## C6H4PbS2 [P21/c], (001) surface, from the bulk band edges
ML-hybrid DFT (HSE06) results
valence band maximum below the vacuum level: 5.19 eV

## Ba0.5Ca0.5TiO3/Ba0.5Pb0.5SnO3 on Ca0.5Pb0.5Sn0.5Ti0.5O3(001)
an ML model of a dielectric-dependent hybrid with spin–orbit coupling results
remark: this method failed a lab check
CBO (second layer relative to the first layer): -0.26 eV

## Co₃SbTa₃W₇ (001) surface [P4/mmm, No. 123]
ML-r2SCAN+rVV10 results
WF: 4.44 eV

## interface between IrRu and a-Al₂O₃, with 2 O/nm² at the interface
ML-DFT (r2SCAN) results
remark: a learned potential made the glass
W_sep (unrelaxed): 1.62 J/m²

## SiGe (87.5% Ge)–SiGe (3.125% Ge) heterointerface on Si₀.₂₅Ge₀.₇₅(001)
ML-HSE06 with spin–orbit coupling results
remark: this method failed a lab check
CBO (second layer relative to the first layer): -0.73 eV

## GaGeLa₃Se₇ [P6₃, No. 173], 300 K
ML-r2SCAN+rVV10 results
isotopically pure lattice thermal conductivity: 1.29 W/(m·K)

## TiAl(101) deposited on KCl(110), coincidence cell 4
ML-r2SCAN+rVV10 with HSE06 band edges results
remark: this method failed a lab check
n-SBH: 1.43 eV

## AlNTh₂ [P6₃/mmc, No. 194]
ML-DFT (r2SCAN) results
average linear thermal expansivity at room temperature: 8.8 ×10⁻⁶ K⁻¹

## PbSc₂Se₄ (100) surface [Pnma, No. 62]
ML-r2SCAN+rVV10 results
valence band maximum below the vacuum level: 5.25 eV

## Ba₂O₅U (100) surface [C2/c, No. 15]
ML-DFT (r2SCAN) results
surface energy per unit area: 0.65 J/m²

## K2LiAgTe2 [Ibam]
ML-r2SCAN+rVV10 results
predicted band gap: 2.06 eV

## Fe₃O₆Sc (21-34) surface [R-3, No. 148], from the bulk band edges
ML-DFT (r2SCAN) results
valence band maximum below the vacuum level: 5.96 eV